Calculated results with some random noise added

## beta-Ga2O3 [C2/m], Ti substituting for Ga next to an O atom at an interstitial site
approximate HSE06 results
fixed-charge binding energy (q = +2): -0.46 eV

## alpha-quartz SiO2, F_O-S_O complex
approximate HSE06 results
remark: F_O–S_O(+1) has rearranged away from the named sites
binding energy of the complex formed via F_O(+1) + S_O(0) → F_O–S_O(+1): 0.46 eV

## baddeleyite-type HfO2, Ca on the Hf sublattice paired with Y on the Hf sublattice at nearest-neighbour distance
approximate HSE06 results
remark: the host may rearrange around Ca_Hf–Y_Hf(-1); the host may rearrange around Ca_Hf(0)
reaction energy gain for Ca_Hf(0) + Y_Hf(-1) → Ca_Hf–Y_Hf(-1): 0.49 eV

## Ge-I, Al substituting for Ge with N on the Ge sublattice as its nearest neighbour
approximate HSE06 results
binding energy of the neutral pair: 1.6 eV

## wurtzite AlN, Ga on Al's site next to Sc on Al's site
approximate HSE06 results
binding energy of the pair in charge state 0: 0.2 eV

## HfZrO4 [Pc], strontium atom occupying a hafnium site paired with a hydrogen atom at an interstitial site, an ordered alloy
approximate HSE06 results
binding energy associated with Sr_Hf(-2) + H_i(+1) → Sr_Hf–H_i(-1): 0.76 eV

## 2H-MoS2, nearest-neighbor pair of selenium replacing a sulfur atom and niobium substituting for molybdenum
approximate HSE06 results
energy gain upon Nb_Mo(-1) + Se_S(0) → Nb_Mo–Se_S(-1): 0.06 eV

## cubic Y2O3 [Ia-3], Hf_Y-V_Y pair
approximate HSE06 results
complex binding energy with E_F at the conduction band's bottom: 0.25 eV

## 3C-SiC [F-43m], nearest-neighbour pair of H at an interstitial site and substitutional C on the Si site
approximate HSE06 results
Fermi-level-dependent binding energy at the valence band's top: 1.6 eV

## h-BN [P63/mmc], C-on-N substitution immediately neighbouring a single H interstitial
approximate HSE06 results
binding energy, neutral complex from neutral partners: 4 eV

## rutile SnO2 [P42/mnm], Zn on Sn's site next to a vacancy of O
approximate HSE06 results
binding energy (positive if they attract) (Zn_Sn(-2) + v_O(+2) → Zn_Sn–v_O(0)): 3.18 eV

## wurtzite GaN, S on the N sublattice with substitutional Ca on the Ga site as its nearest neighbour
approximate HSE06 results
fixed-charge binding energy for Ca_Ga(-1) + S_N(+1) → Ca_Ga–S_N(0): 0.58 eV

## c-Si, Sn on Si's site next to interstitial N
approximate HSE06 results
binding energy for all-neutral constituents: 0.98 eV

## tetragonal SrTiO3, vacant Sr site paired with an extra H atom between lattice sites at nearest-neighbour distance
approximate HSE06 results
remark: sensitive to the host's soft mode; the perfect host can distort, which the reference lacks
energy gain upon v_Sr(-2) + H_i(+1) → v_Sr–H_i(-1): 0.77 eV

## monoclinic ZrO2, complex of Ge at a Zr site and a vacant O site
approximate HSE06 results
pair binding energy at total charge +2: 0.89 eV

## wurtzite ZnO, H atom at an interstitial site beside Al at a Zn site
approximate HSE06 results
neutral complex dissociation energy: -0.32 eV

## CuAu-I ordered InGaAs2 [P-4m2], nearest-neighbor pair of a V_In vacancy and a silicon atom occupying an indium site, an ordered alloy
approximate HSE06 results
remark: v_In can rearrange into a lower defect
binding energy (positive if they attract) (Si_In(+1) + v_In(-2) → Si_In–v_In(-1)): 0.79 eV

## hexagonal La2O3 [P-3m1], 1NN complex of a single N atom replacing O with substitutional F on the O site
approximate HSE06 results
remark: the host may rearrange around F_O–N_O(+6); F_O–N_O(+6) may not be converged; the host may rearrange around N_O(+5); N_O(+5) may not be converged
energy lowering upon pairing, F_O(+1) + N_O(+5) → F_O–N_O(+6): -0.54 eV

## zinc-blende GaAs, gallium vacancy next to interstitial hydrogen
approximate HSE06 results
remark: v_Ga–H_i can rearrange into a lower defect; v_Ga can rearrange into a lower defect
pair binding energy for a Fermi level at the conduction band's bottom: 1.33 eV

## cubic Sc2O3 [Ia-3], Zr on Sc's site next to a vacancy of O
approximate HSE06 results
binding energy (positive if they attract) (Fermi level at mid-gap): -0.59 eV

## litharge-type SnO, Na_Sn-H_i pair
approximate HSE06 results
pair binding energy for a Fermi level at the conduction band's bottom: 0.75 eV

## rhombohedral LaAlO3 [R-3c], F on O's site next to Sr on La's site
approximate HSE06 results
pair binding energy for a Fermi level at the valence band's top: -0.11 eV